compound, method, remark, estimated optical gap E_opt from Tauc extrapolation [eV]
glassy LaAlGeOx (La:Al:Ge = 46:37:17), ML-r²SCAN with HSE06's shift, a learned potential made the glass; this method failed a lab check, 5.5
amorphous La71Pb29 oxide, ML-r²SCAN with HSE06's shift, a learned potential made the glass; this method failed a lab check, 3.0
glassy TiGaTaOx (Ti:Ga:Ta = 54:38:8), ML-r²SCAN with HSE06's shift, a learned potential made the glass; this method failed a lab check, 4.2
glassy HfBYPOx (Hf:B:Y:P = 41:26:22:11), ML-r²SCAN with HSE06's shift, a learned potential made the glass; this method failed a lab check, 5.9
glassy TiTaLuOx (Ti:Ta:Lu = 67:27:6), ML-r²SCAN with HSE06's shift, a learned potential made the glass; this method failed a lab check, 4.2
"glassy Al-Si-O-N (cation ratio Al:Si = 69:31, N/(N+O) = 0.25)", ML-r²SCAN with HSE06's shift, a learned potential made the glass; this method failed a lab check, 5.2
amorphous Al48Hf28La15Si9 oxynitride with 8% N, ML-r²SCAN with HSE06's shift, a learned potential made the glass; this method failed a lab check, 5.1
glassy LaNbOx (La:Nb = 65:35), ML-r²SCAN with HSE06's shift, a learned potential made the glass; this method failed a lab check, 4.7
amorphous In75B15P10 oxide, ML-r²SCAN with HSE06's shift, a learned potential made the glass; this method failed a lab check, 2.7
"glassy Si-Al-B-O-N (cation ratio Si:Al:B = 80:16:4, N/(N+O) = 0.45)", ML-r²SCAN with HSE06's shift, a learned potential made the glass; this method failed a lab check, 5.3
amorphous La76Y24 oxide, ML-r²SCAN with HSE06's shift, a learned potential made the glass; this method failed a lab check, 4.9
"glassy P-Si-O-N (cation ratio P:Si = 60:40, N/(N+O) = 0.45)", ML-r²SCAN with HSE06's shift, a learned potential made the glass; this method failed a lab check, 5.3
glassy SiZrBaOx (Si:Zr:Ba = 38:33:29), ML-r²SCAN with HSE06's shift, a learned potential made the glass; this method failed a lab check, 5.6
glassy AlZrTaOx (Al:Zr:Ta = 56:36:8), ML-r²SCAN with HSE06's shift, a learned potential made the glass; this method failed a lab check, 5.2
glassy TaLaOx (Ta:La = 74:26), ML-r²SCAN with HSE06's shift, a learned potential made the glass; this method failed a lab check, 4.8
"glassy In–Se–S (25 at.% In, 30 at.% Se and 45 at.% S)", ML-r²SCAN with HSE06's shift, a learned potential made the glass; this method failed a lab check, 1.6
"glassy Sb–Se–S (15 at.% Sb, 49 at.% Se and 36 at.% S)", ML-r²SCAN with HSE06's shift, a learned potential made the glass; this method failed a lab check, 1.5
"glassy Si-Y-Al-O-N (cation ratio Si:Y:Al = 43:39:18, N/(N+O) = 0.29)", ML-r²SCAN with HSE06's shift, a learned potential made the glass; this method failed a lab check, 4.7
"glassy hafnium niobium magnesium oxide (Mg/(Hf+Nb+Mg) = 0.07, Nb/(Hf+Nb+Mg) = 0.06)", ML-r²SCAN with HSE06's shift, a learned potential made the glass; this method failed a lab check, 4.7
"glassy Nb-Zr-Ba-O-N (cation ratio Nb:Zr:Ba = 61:30:9, N/(N+O) = 0.47)", ML-r²SCAN with HSE06's shift, a learned potential made the glass; this method failed a lab check, 3.0
amorphous Co53Fe47 oxide, ML-r²SCAN with HSE06's shift, a learned potential made the glass; this method failed a lab check, 3.7
glassy In-B-O (cation ratio In:B = 95:5), ML-r²SCAN with HSE06's shift, a learned potential made the glass; this method failed a lab check, 2.0
glassy NbSiHfOx (Nb:Si:Hf = 55:27:18), ML-r²SCAN with HSE06's shift, a learned potential made the glass; this method failed a lab check, 4.4
glassy Ga–S (23 at.% Ga and 77 at.% S), ML-r²SCAN with HSE06's shift, a learned potential made the glass; this method failed a lab check, 2.1
"glassy Sb–Te–S (32 at.% Sb, 52 at.% Te and 16 at.% S)", ML-r²SCAN with HSE06's shift, a learned potential made the glass; this method failed a lab check, 0.8
glassy SnInGeOx (Sn:In:Ge = 56:34:10), ML-r²SCAN with HSE06's shift, a learned potential made the glass; this method failed a lab check, 2.2
"glassy lanthanum hafnium sodium oxide (Hf/(La+Hf+Na) = 0.05, Na/(La+Hf+Na) = 0.02)", ML-r²SCAN with HSE06's shift, a learned potential made the glass; this method failed a lab check, 4.9
"glassy As–Sb–Te–Se (19 at.% As, 20 at.% Sb, 50 at.% Te and 11 at.% Se)", ML-r²SCAN with HSE06's shift, a learned potential made the glass; this method failed a lab check, 0.7
"glassy Si–Sb–Se (22 at.% Si, 9 at.% Sb and 69 at.% Se)", ML-r²SCAN with HSE06's shift, a learned potential made the glass; this method failed a lab check, 2.0
"glassy Si–Sb–Te–S (9 at.% Si, 63 at.% Sb, 17 at.% Te and 11 at.% S)", ML-r²SCAN with HSE06's shift, a learned potential made the glass; this method failed a lab check, 0.3
"glassy lanthanum titanium niobium oxide (Ti/(La+Ti+Nb) = 0.16, Nb/(La+Ti+Nb) = 0.08)", ML-r²SCAN with HSE06's shift, a learned potential made the glass; this method failed a lab check, 4.6
amorphous Ta83Y12Al5 oxide, ML-r²SCAN with HSE06's shift, a learned potential made the glass; this method failed a lab check, 4.7